Approximate values: calculated results with some random noise added.

If you need the formation energy ΔE_f per vacancy for Mo migration by the vacancy mechanism in Ni (Fm-3m, fcc, on Ni's site, paired with a vacancy of Ni), approximate r2SCAN gives about 1.37 eV.
With approximate r2SCAN, the E(solute at interface) − E(solute in bulk Al0.25Ga0.75As) for Be incorporated on Al or Ga sites at the Al0.25Ga0.75As/GaAs(001) heterojunction interface (1.56×10¹⁴ atoms/cm²) is -0.05 eV.
The value we adopt for the approximate r2SCAN complex binding energy for (Si_C-V_C)^{2+} formed from Si_C^{0} + V_C^{2+} (positive = bound) of Si on C's site next to a vacancy of C in 4H-SiC (P63mc) (remark: Si_C–v_C can rearrange into a lower defect) is 0.59 eV.
At the approximate r2SCAN level, the (-/2-) double acceptor level above the valence band for a germanium monovacancy paired with hydrogen in an interstitial position in zinc-blende SiGe (ordered alloy) (remark: v_Ge–H_i(-1) can rearrange into a lower defect; v_Ge–H_i(-2) can rearrange into a lower defect) is about 0.88 eV.
Based on approximate HSE06, the metastable (-/2-) double acceptor level above the valence band for zinc replacing gallium paired with an antimony monovacancy in cubic GaSb (remark: the host may rearrange around Zn_Ga–v_Sb(-2)) is estimated at 0.06 eV.
